# Neural-network predictions for real and hypothetical materials (not simulated directly)

We ran ML-r2SCAN shifted to the HSE06 gap on SrMgP4O12 (#162) and found that its no(589 nm) is 1.58.
We ran ML-r2SCAN+rVV10 shifted to the HSE06 gap on MnTe (#194) and found that its no(589 nm) is 3.95.
We ran ML-r2SCAN+rVV10 shifted to the HSE06 gap on Rb3H2I (#164) and found that its no(589 nm) is 1.71.
When Ba3Sc2SeO9 (P63mc) is calculated with ML-r2SCAN shifted to the HSE06 gap, the no(589 nm) is 2.00.